Estimated by a model fitted to DFT

estimated r2SCAN+rVV10 predicts that Fd-3m Si(110) on Pnma LaFeO3(100) has a work of separation of 2.1 J/m^2.
estimated r2SCAN+rVV10 gives Cmcm CaAg (001) on a Fm-3m NaBr (100) substrate (remark: this method failed a lab check: work of separation) a work of separation of 0.4 J/m^2.
estimated r2SCAN+rVV10 predicts that P63mc ZnO(10-10) on P-1 Mg2V2O7(010) has a work of separation of 1.1 J/m^2.
estimated r2SCAN+rVV10 gives the interface between Ag (111) and KTaO3 (110) (remark: this method failed a lab check: a work of adhesion's change between two substrates) a work of separation of 0.6 J/m^2.